Machine-learning estimates, not calculations

## ScAs(100)/MgIn2S4(100) junction
ML-estimated r²SCAN+rVV10 results
remark: this method failed a lab check: work of separation
work of separation: 0.6 J/m²

## P4/mbm KAlF4(001) on R-3m GaGeTe(0001)
ML-estimated r²SCAN+rVV10 results
work of separation: 0.14 J/m²

## I4/mmm TiH2(101) on Pnma Sr2Si(001)
ML-estimated r²SCAN+rVV10 results
remark: this method failed a lab check: work of separation
work of separation: 1 J/m²

## Pnma SrCO3(101) on I-42m Zr3GeO8(001)
ML-estimated r²SCAN+rVV10 results
work of separation: 0.9 J/m²

## CdZnTe2(001) [zincblende (100)]/monoclinic Al2O3(100) junction
ML-estimated r²SCAN+rVV10 results
work of separation: 0.29 J/m²

## Ir(110)/SrSe(100) junction
ML-estimated r²SCAN+rVV10 results
remark: this method failed a lab check: work of separation
work of separation: 1.6 J/m²

## ZrSi(111)–Pt(001) interface
ML-estimated r²SCAN+rVV10 results
remark: this method has passed no lab check, and failed one on pairs that react
work of separation: 5.13 J/m²

## Sr-terminated SrHfO3(010)–Zr(0001) interface
ML-estimated r²SCAN+rVV10 results
remark: this method failed a lab check: a work of adhesion's change between two substrates
work of separation: 1.62 J/m²